Properties predicted by machine learning for possibly hypothetical materials (not calculations).

Q: What does ML-r²SCAN+rVV10 with HSE06 band edges give for I-43d Sc4C3(110) on top of P4_2/mnm SnO2(101), lattice match 2?
A: The valence band offset of the film with respect to the substrate is 3.47 eV.

Task: estimate the ML-r²SCAN+rVV10 with HSE06 band edges result for Fm-3m Na2S(111) on R-3c LaAlO3(10-14).
Answer: valence band offset of the film with respect to the substrate 1.88 eV

Q: What does ML-r²SCAN+rVV10 with HSE06 band edges give for P63/mmc Li3P(0001) on Fm-3m GeTe(100)?
A: The valence band offset of the film with respect to the substrate is -0.69 eV.

Task: estimate the ML-r²SCAN+rVV10 with HSE06 band edges result for R-3m Sr3P2O8(0001) on top of I23 Bi12GeO20(110).
Answer: valence band offset of the film with respect to the substrate -0.52 eV

Task: estimate the ML-r²SCAN+rVV10 with HSE06 band edges result for Pnma Sr2Ge(001) on P63mc InN(10-10).
Answer: valence band offset of the film with respect to the substrate 1.33 eV

Task: estimate the ML-r²SCAN+rVV10 with HSE06 band edges result for Pnma CaZrO3(010) on top of I-42m Zr3GeO8(101), lattice match 2.
Answer: valence band offset of the film with respect to the substrate 0.20 eV

Q: What does ML-r²SCAN+rVV10 with HSE06 band edges give for Pn-3m Cu2O(110) on top of C2/c Ta2O5(111)?
A: The valence band offset of the film with respect to the substrate is 2.86 eV.

Q: What does ML-r²SCAN+rVV10 with HSE06 band edges give for P2_1 HfZrO4(102) [ferroelectric hafnia (210)] on top of R-3m BaGeF6(01-12)?
A: The valence band offset of the film with respect to the substrate is 3.33 eV.

Q: What does ML-r²SCAN+rVV10 with HSE06 band edges give for Fm-3m Rb2O(111) on top of Pm-3m Na3OCl(100)?
A: The valence band offset of the film with respect to the substrate is 1.63 eV.

Q: What does ML-r²SCAN+rVV10 with HSE06 band edges give for R-3m TlBiS2(10-11) on top of Cmcm La3TaO7(110)?
A: The valence band offset of the film with respect to the substrate is 1.85 eV.

Q: What does ML-r²SCAN+rVV10 with HSE06 band edges give for R-3m CdCl2(0001) on F-43m BN(110)?
A: The valence band offset of the film with respect to the substrate is -0.95 eV.

Q: What does ML-r²SCAN+rVV10 with HSE06 band edges give for I4/mmm Bi2O2Te(103) on top of I-42d SiO2(110)?
A: The valence band offset of the film with respect to the substrate is 4.04 eV.

Q: What does ML-r²SCAN+rVV10 with HSE06 band edges give for Fm-3m Mg2Sn(111) on P-3m1 CaI2(0001)?
A: The valence band offset of the film with respect to the substrate is 3.93 eV.

Task: estimate the ML-r²SCAN+rVV10 with HSE06 band edges result for P63mc CdSe(11-20) on F-43m ErAuSn(110), fit 2 (remark: 4f levels left out).
Answer: valence band offset of the film with respect to the substrate -1.75 eV

Q: What does ML-r²SCAN+rVV10 with HSE06 band edges give for Fm-3m Mg2Ge(111) on top of Pcca SmInO3(100) (remark: 4f levels left out)?
A: The valence band offset of the film with respect to the substrate is 3.24 eV.

Q: What does ML-r²SCAN+rVV10 with HSE06 band edges give for P63/mmc MgMoN2(10-12) on I4/mmm Dy2O2Te(103) (remark: 4f levels left out)?
A: The valence band offset of the film with respect to the substrate is 0.81 eV.